{"compound": "BiF3", "space_group": "P63/mmc", "system": "Sn on Bi's site", "method": "ML-r2SCAN with HSE06 band edges", "remark": "further charges may be stable", "(0/-) defect level above the top of the valence band [eV]": 3.09}
{"compound": "germanium (Ge)", "space_group": "P63/mmc, No. 194", "system": "substitutional Al dopant (AlGe)", "method": "ML-HSE", "remark": "further charges may be stable", "(0/-) defect level above the top of the valence band [eV]": 0.03}
{"compound": "CoMnO3(OH)", "space_group": "Pmn21, No. 31", "system": "vanadium substitutional on Co", "method": "ML-r2SCAN with HSE06 band edges", "remark": "further charges may be stable", "(0/-) defect level above the top of the valence band [eV]": 2.37}
{"compound": "BeZnGe2As4", "space_group": "I-4, No. 82", "system": "N substitutional on As (NAs)", "method": "ML-HSE", "remark": "further charges may be stable", "(0/-) defect level above the top of the valence band [eV]": 1.02}
{"compound": "Na2Pt(IO3)6", "space_group": "P3", "system": "Na vacancy", "method": "ML-r2SCAN with HSE06 band edges", "remark": "further charges may be stable", "(0/-) defect level above the top of the valence band [eV]": 0.88}
{"compound": "CaCuSF", "space_group": "P4/nmm, No. 129", "system": "Cu monovacancy (VCu)", "method": "ML-r2SCAN with HSE06 band edges", "remark": "further charges may be stable", "(0/-) defect level above the top of the valence band [eV]": 0.10}
{"compound": "MnGa2S4", "space_group": "Fddd", "system": "Mg on Ga's site", "method": "ML-r2SCAN+rVV10 with HSE06 band edges", "remark": "further charges may be stable", "(0/-) defect level above the top of the valence band [eV]": 0.68}
{"compound": "GaTi2SiN5", "space_group": "C2/m, No. 12", "system": "Ti interstitial (Ti_i)", "method": "ML-r2SCAN with HSE06 band edges", "remark": "further charges may be stable", "(0/-) defect level above the top of the valence band [eV]": 2.01}
{"compound": "Na2SiTeSe2", "space_group": "Cmc21, No. 36", "system": "As substitutional on Se (AsSe)", "method": "ML-HSE", "remark": "further charges may be stable", "(0/-) defect level above the top of the valence band [eV]": 1.19}
{"compound": "cadmium diazide (Cd(N3)2)", "space_group": "P21/c, No. 14", "system": "N monovacancy (VN)", "method": "ML-HSE", "remark": "further charges may be stable", "(0/-) defect level above the top of the valence band [eV]": 3.68}
{"compound": "Ca2Cd3Te2P2O14", "space_group": "P-1, No. 2", "system": "Li substitutional on Cd (LiCd)", "method": "ML-r2SCAN with HSE06 band edges", "remark": "further charges may be stable", "(0/-) defect level above the top of the valence band [eV]": 1.33}
{"compound": "ordered ZnSe0.875Te0.125", "space_group": "F-43m, No. 216", "system": "Zn monovacancy (VZn)", "method": "ML-HSE", "remark": "further charges may be stable", "(0/-) defect level above the top of the valence band [eV]": 0.51}
{"compound": "Ca3Al2P4", "space_group": "C2/c, No. 15", "system": "C substitutional on P (CP)", "method": "ML-HSE", "remark": "further charges may be stable", "(0/-) defect level above the top of the valence band [eV]": 0.18}
{"compound": "germanium(IV) oxide (GeO2)", "space_group": "Pbcn, No. 60", "system": "Sb substitutional on Ge (SbGe)", "method": "ML-HSE", "remark": "further charges may be stable", "(0/-) defect level above the top of the valence band [eV]": 4.06}
{"compound": "ordered ZnTe0.25Se0.75", "space_group": "R3m, No. 160", "system": "N substitutional on Se (NSe)", "method": "ML-r2SCAN+rVV10 with HSE06 band edges", "remark": "further charges may be stable", "(0/-) defect level above the top of the valence band [eV]": 0.06}
{"compound": "wadeite (K2ZrSi3O9)", "system": "Al substitutional on Zr (AlZr)", "method": "ML-HSE", "remark": "further charges may be stable", "(0/-) defect level above the top of the valence band [eV]": 1.22}